Crystal & Space group & System & Functional & Remark & Result \\
\hline
Pt(111) on MoN-ended MoN(11−20) (δ-MoN structure) & - & - & ML-r2SCAN+rVV10 & this method failed a lab check & ideal work of separation 3.8 J/m2 \\
ZnSnSe3 & C2/m & - & ML-r2SCAN+rVV10 & - & compression modulus 34 GPa \\
NaS$_2$ (sodium sulfide) & I$\bar{4}$2d & (001) facet, from the bulk band edges & ML-hybrid DFT (HSE06) & - & ionization energy 5.1 eV \\
interface between largely disordered Tl$_3$Mg and a-Al$_2$O$_3$, with 7 O/nm² at the interface & - & - & ML-DFT (r2SCAN) & a learned potential made the glass & work of separation with slabs frozen at the interface geometry 2.7 J/m2 \\
Zn$_5$SeTe$_4$ & I$\bar{4}$ & temperature: 300 & ML-DFT (r2SCAN) & - & r2SCAN-BTE orientationally averaged lattice thermal conductivity at 300 K in the isotopically pure limit 13 W/(m K) \\
K$_3$ZnGa$_3$SnO$_9$(010) & Pna2$_1$ & from the bulk band edges & ML-hybrid DFT (HSE06) & - & ionization energy 6.5 eV \\
Rb$_3$NaLi$_2$Ta$_2$Te$_7$ & C2 & - & ML-r2SCAN+rVV10 & - & m$_h$ 3 m_0 \\
CsErS$_2$ (cesium erbium sulfide) & P6$_3$/mmc & - & ML-DFT (r2SCAN) & - & r2SCAN-BTE orientationally averaged lattice thermal conductivity at 300 K in the isotopically pure limit 4 W/(m K) \\
amorphous Ga$_{0.51}$S$_{0.49}$ & - & - & ML-r2SCAN+D3 & a learned potential made the glass & form. energy -0.8 eV atom⁻¹ \\
amorphous K$_{0.44}$Si$_{0.32}$Ge$_{0.24}$O$_{1.34}$ & - & - & ML-DFT (r2SCAN) & a learned potential made the glass & static k value 6.6 \\
amorphous Ge$_{0.62}$As$_{0.1}$S$_{0.28}$ & - & - & ML-r2SCAN+rVV10 & a learned potential made the glass & dens. 4.4 g/cm^3 \\
BaHg3Po4 & I-42m & (110) surface & ML-RPBE & - & adsorption energy of CO calculated with the RPBE functional 0.0 eV \\
Bi2ZrS5 & Cmcm & S on Zr's site & ML-r2SCAN with HSE06 band edges & further charges may be stable & (+1/0) level relative to the valence band maximum 0.4 eV \\
V-Zn compound VZn$_7$ & Immm & (112) facet & ML-DFT (r2SCAN) & - & surface formation energy 1.1 J/m2 \\
nickel monoaluminide (110) coating on BaO-terminated barium zirconate (001) (cubic perovskite structure) & - & - & ML-r2SCAN+rVV10 & this method failed a lab check & ideal work of separation 1.0 J/m2 \\
cubic calcium oxide (100) with an orthorhombic BiTi$_8$O$_7$(010) overlayer, fit 2 & - & - & ML-r2SCAN+rVV10 & this method failed a lab check & ideal work of separation 0.9 J/m2 \\
iron contact to gallium phosphide (001) & - & - & ML-r2SCAN with HSE06 band edges & this method failed a lab check & Φ$_{Bn}$ 1.1 eV \\
Al2Ga3As5S10 & R3m & - & ML-DFT (r2SCAN) & without LO-TO splitting & top zone-centre optical mode 495 cm⁻¹ \\
a-In$_2$Ti$_2$O$_7$/gallium nitride gate stack & - & - & ML-r2SCAN with hybrid band edges & a learned potential made the glass; this method failed a lab check & CBO (barrier for electrons) 0.1 eV \\
In$_9$Ga$_3$Ag$_4$Te$_6$P$_8$S$_2$ & Imm2 & - & ML-r2SCANh & - & predicted band gap 0.9 eV \\
copper disulfide contact to zinc oxide (10$\bar{1}$0) & - & - & ML-r2SCAN with HSE06 band edges & this method failed a lab check & Φ$_{Bn}$ 0.6 eV \\
BiSbS$_3$ & C2/m & - & ML-hybrid DFT (HSE06) & - & optical permittivity ε$_{opt}$ 11 \\
SrNi$_3$Ti$_4$O$_{12}$ (strontium nickel titanium oxide) & Im$\bar{3}$ & Ni vacancy hopping, ion charge: 3, path: the easiest & ML-r2SCAN+U on a learned potential's paths & - & diffusion energy barrier 2.4 eV \\
Ba$_3$V$_{12}$Ga$_3$Sn$_3$Au$_3$N$_{10}$ & R$\bar{3}$m & - & ML-hybrid DFT (HSE06) & - & predicted band gap 0.0 eV \\